Learned estimates of DFT results for possibly hypothetical materials (not calculations).

Crystal	Theory	Remark	Separation energy per unit area [J/m2]
bilayer CrPS4	ML-r2SCAN+rVV10	this method failed a lab check	0.254
two-layer Ca3Cu2O4Br2 slab	ML-r2SCAN+rVV10	this method failed a lab check	0.301
two-layer GaSiTe slab	ML-r2SCAN+rVV10	this method failed a lab check	0.255
bilayer AcTe2Se	ML-r2SCAN+rVV10	this method failed a lab check	0.361
two-layer P2Se3 slab	ML-r2SCAN+rVV10	this method failed a lab check	0.267
two-layer Al2AsTe2 slab	ML-r2SCAN+rVV10	this method failed a lab check	0.253
bilayer FeS	ML-r2SCAN+rVV10	this method failed a lab check	0.329
two-layer NbTe2Br2 slab	ML-r2SCAN+rVV10	this method failed a lab check	0.239
bilayer CrInP2Se6	ML-r2SCAN+rVV10	this method failed a lab check	0.260
two-layer NbMoS4 slab	ML-r2SCAN+rVV10	this method failed a lab check	0.379
two-layer TaTe4I slab	ML-r2SCAN+rVV10	this method failed a lab check	0.289
two-layer NbTe2I2 slab	ML-r2SCAN+rVV10	this method failed a lab check	0.238